At the ML-BEEF-vdW, on RPBE's structures level, an Al5Zr3O8(01-12) slab in R-3m shows an adsorption energy of CO by BEEF-vdW of -1.6 eV.
According to ML-r²SCAN+rVV10, EuSn3I8 in R-3m has a mean electron mass of 0.4 electron masses.
According to ML-r²SCAN+rVV10, Cu3VS4(100) (P-43m)/Ba3As2O8(01-12) (R-3m) (remark: this method failed a lab check) has a work of separation of 0.8 J/m².
According to ML-r²SCAN+rVV10, ordered Si1.5Ge1.5As2P2 in P3 has a bulk modulus of 55 GPa.
According to ML-r²SCAN+rVV10, Cs2BiSb in P21/c has a predicted band gap of 0.6 eV.
At the ML-DFT (r2SCAN) level, crystalline Mo3WN4 deposited on amorphous zirconia, with 2 interfacial O atoms per nm² (remark: a learned potential made the glass) shows a unrelaxed work of separation of 3.4 J/m².
At the ML-r²SCAN+rVV10 level, 1L α-In2Se3 (tetrahedral indium down) on a nickel(111) electrode shows a unrelaxed work of separation of 1.3 J/m².
According to ML-DFT (r2SCAN), Ti4CuZn in P4/mmm has a plasma frequency of 3.3 eV.
At the ML model of the study of adsorption in HSE06+D4 (starting from r²SCAN's structures) level, a Cr2MoO6(001) slab in P42/mnm shows an adsorption energy of H2O by HSE06+D4 of -1.2 eV.
At the ML-hybrid DFT (HSE06) level, the point defect As_O in sodium dipotassium citrate in P-1 (remark: further charges may be stable) shows a transition level above valence band (0/-1) of 3.7 eV.
According to ML-r²SCAN+U+rVV10, with HSE06's ε∞, CaZn2O3 in Cmmm has a static permittivity of 19.
At the ML-r²SCAN+rVV10 with HSE06 band edges level, CuZn(110) in contact with Al2SiO5(101) (andalusite structure) shows an electron barrier of 2.8 eV.
According to ML-DFT (r2SCAN), Cu3Sn2Ru in C222 has a plasma frequency of 4.4 eV.
According to ML-DFT (r2SCAN), La2Sc3Fe8Si7Ni3 in I-4m2 has a resistivity at 300 K of 96 μΩ cm.
According to ML-hybrid DFT (HSE06), a Sr4Zr3O10(001) slab in I4/mmm (from the bulk band edges) has an ionization potential of 5.3 eV.
At the ML-hybrid DFT (HSE06) level, ordered Ge0.0625Sn0.9375Te in Im-3m shows a predicted band gap of 0.0 eV.
At the ML-r²SCAN+rVV10 level, CsRb4Li3CuP13 in P-1 shows a hole mass of 3 m_e.
According to ML-r²SCAN+rVV10 with HSE06 band edges, barium titanate (100) (Amm2) deposited on aluminum arsenide (110) (F-43m) has a valence offset (film less substrate) of -2.7 eV.
According to ML-r²SCAN+rVV10 with HSE06 band edges, 1L MoSi2N4 on a copper(111) electrode (remark: this method failed a lab check) has an electron barrier of 0.6 eV.
At the ML-r²SCAN+rVV10 with HSE06 band edges level, cobalt(111) (Fm-3m) deposited on calcium peroxide (001) (I4/mmm) (remark: this method failed a lab check) shows an electron barrier of 4.0 eV.
According to ML-r²SCAN+U, CsLuMnWO6 in P21 has a bulk modulus of 60 GPa.
At the ML-r²SCAN+rVV10 with HSE06 band edges level, Cr on Cd's site in CdGeAs2 in I-42d (remark: further charges may be stable) shows a transition level above valence band (+1/0) of 0.1 eV.
According to ML-r²SCAN+rVV10 with HSE06 band edges, Nb(110) on BeO(11−20) (wurtzite structure) has an electron barrier of 4.7 eV.
According to ML-DFT (r2SCAN), a-Hf0.44Zr0.32Al0.24O1.462N0.279 (remark: a learned potential made the glass) has a static dielectric constant of 20.
According to ML-r²SCAN+rVV10, a RaPtS2(110) slab in Cmcm has an ionization potential of 3.0 eV.
At the ML-r²SCAN+rVV10 level, ZnWTa2Se6 in C2/c shows a predicted band gap of 0.0 eV.
According to ML-DFT (r2SCAN), Y4SiTe3 in P2/c has a shear modulus of 38 GPa.
According to ML-r²SCAN+rVV10 with HSE06 band edges, gold(111) in contact with calcium molybdate (001) (scheelite structure) has an electron barrier of 1.2 eV.
At the ML-DFT (r2SCAN) level, the AlGaAs2(110)/ErGa2 interface shows an interface energy of 0.4 J/m².
At the ML-r²SCAN with HSE06 band edges level, Mg2La on GaSb(001) (remark: this method failed a lab check) shows an electron barrier of 0.1 eV.
According to ML-r²SCAN+rVV10, Im-3m Na(110) on F-43m CdS(110), fit 2 (remark: this method failed a lab check) has a work of separation of 1.0 J/m².
According to ML-r²SCAN+rVV10, RaGa2Br6 in R3 (remark: without LO-TO splitting) has a top optical phonon of 273 cm⁻¹.